# Machine-learning estimates

AlCd2GeSb2Te3 [I4mm]
functional: ML-r2SCAN+rVV10
absorption cross section per unit volume of a small sphere in water from 400 to 700 nm: 11 μm²/μm³

trigonal Al₃Zn₆In₅Ni₇ intermetallic [No. 156]
functional: ML-r2SCAN
absorption cross section per unit volume of a small sphere in water from 400 to 700 nm: 15 μm²/μm³

tetragonal LaAgGa₂In₄ intermetallic [No. 123]
functional: ML-r2SCAN
absorption cross section per unit volume of a small sphere in water from 400 to 700 nm: 11 μm²/μm³

orthorhombic YPd₄As₂ (yttrium palladium arsenide) [No. 65]
functional: ML-r2SCAN
absorption cross section per unit volume of a small sphere in water from 400 to 700 nm: 20 μm²/μm³

orthorhombic Y₅Ni₂B₁₀Ir₃Rh₁₀ [No. 44]
functional: ML-r2SCAN
absorption cross section per unit volume of a small sphere in water from 400 to 700 nm: 15 μm²/μm³

tetragonal Tb₂MnSiN [No. 123]
functional: ML-r2SCAN
absorption cross section per unit volume of a small sphere in water from 400 to 700 nm: 15 μm²/μm³

rhombohedral Zr₂ZnC (zirconium zinc carbide) [No. 166]
functional: ML-r2SCAN
absorption cross section per unit volume of a small sphere in water from 400 to 700 nm: 16 μm²/μm³

tetragonal RhCuAs (rhodium copper arsenide) [No. 129]
functional: ML-r2SCAN
absorption cross section per unit volume of a small sphere in water from 400 to 700 nm: 15 μm²/μm³

monoclinic La₃Rh₇S₄ (lanthanum rhodium sulfide) [No. 12]
functional: ML-r2SCAN
absorption cross section per unit volume of a small sphere in water from 400 to 700 nm: 15 μm²/μm³

hexagonal Tb₆GeBi₂ [No. 189]
functional: ML-r2SCAN
absorption cross section per unit volume of a small sphere in water from 400 to 700 nm: 15 μm²/μm³

hexagonal Hf₂Fe₂CoSi₂ (hafnium iron cobalt silicide) [No. 194]
functional: ML-r2SCAN
absorption cross section per unit volume of a small sphere in water from 400 to 700 nm: 14 μm²/μm³

trigonal HfTi₃Co₄P₃Pt₂ [No. 156]
functional: ML-r2SCAN
absorption cross section per unit volume of a small sphere in water from 400 to 700 nm: 10 μm²/μm³

monoclinic La₈AgGa₂ intermetallic [No. 12]
functional: ML-r2SCAN
absorption cross section per unit volume of a small sphere in water from 400 to 700 nm: 16 μm²/μm³

tetragonal Y₃Pt₁₂Ag intermetallic [No. 123]
functional: ML-r2SCAN
absorption cross section per unit volume of a small sphere in water from 400 to 700 nm: 11 μm²/μm³

Ta6Al5 [P-6m2]
functional: ML-r2SCAN
absorption cross section per unit volume of a small sphere in water from 400 to 700 nm: 13 μm²/μm³

monoclinic Y₁₆In₄Fe₂Au intermetallic [No. 12]
functional: ML-r2SCAN
absorption cross section per unit volume of a small sphere in water from 400 to 700 nm: 19 μm²/μm³